Machine-learning estimates, not calculations

TaC(100) [Fm-3m] with a Nb$_5$Te$_4$(110) [I4/m] overlayer by ML-predicted r²SCAN+rVV10 → work of separation 0.95 J/m²
Fm-3m Al(100) on Pnma Sr3SiO(010) by ML-predicted r²SCAN+rVV10 (remark: this method failed a lab check: work of separation) → work of separation 1.24 J/m²
I4/mcm Mo5Ge3(101) on Fddd RuAl2(001) by ML-predicted r²SCAN+rVV10 (remark: this method failed a lab check: work of separation) → work of separation 3.13 J/m²
Mo$_5$Si$_3$(110) [I4/mcm] with a TaNi$_3$(100) [Pmmn] overlayer by ML-predicted r²SCAN+rVV10 → work of separation 4.46 J/m²
Fm-3m NdSe(100) on Fm-3m BaSe(100) by ML-predicted r²SCAN+rVV10 (remark: this method failed a lab check: work of separation) → work of separation 0.49 J/m²
Ca(001) on LaOBr(001) (matlockite structure) by ML-predicted r²SCAN+rVV10 (remark: this method failed a lab check: a work of adhesion's change between two substrates) → work of separation 0.43 J/m²
BiI$_3$(0001) [R-3] with a GaSe(0001) [P-6m2] overlayer by ML-predicted r²SCAN+rVV10 → work of separation 0.2 J/m²
Ti$_3$AlC(100) [Pm-3m] with an ErMg(100) [Pm-3m] overlayer by ML-predicted r²SCAN+rVV10 → work of separation 2.63 J/m²
NbRu(110) [P4/mmm] with a FeAl$_3$Si$_2$(100) [Pbcn] overlayer by ML-predicted r²SCAN+rVV10 → work of separation 3.9 J/m²
YAlO$_3$(110) [Pnma] with a CuSe$_2$(001) [Pnnm] overlayer by ML-predicted r²SCAN+rVV10 (remark: this method failed a lab check: work of separation) → work of separation 0.6 J/m²
Ce(001)/N-terminated TaN(10−12) (tungsten carbide type) by ML-predicted r²SCAN+rVV10 (remark: this method has passed no lab check, and failed one on pairs that react) → work of separation 3.89 J/m²
PaAs$_2$(001) [P4/nmm] with a LaZn$_5$(0001) [P6/mmm] overlayer by ML-predicted r²SCAN+rVV10 → work of separation 1.6 J/m²
TaS$_3$(10-1) [P2$_1$/m] with a V(100) [Im-3m] overlayer by ML-predicted r²SCAN+rVV10 → work of separation 3.43 J/m²
W(110) [Im-3m] with a Cu(100) [Fm-3m] overlayer by ML-predicted r²SCAN+rVV10 → work of separation 4.58 J/m²
ZrIr$_3$(110) [Pm-3m] with a Hf$_3$Ge(110) [P4$_2$/n] overlayer by ML-predicted r²SCAN+rVV10 → work of separation 6.55 J/m²
KTaO$_3$(110) [Pm-3m] with a LuPd(110) [Pm-3m] overlayer by ML-predicted r²SCAN+rVV10 (remark: this method failed a lab check: work of separation) → work of separation 1.73 J/m²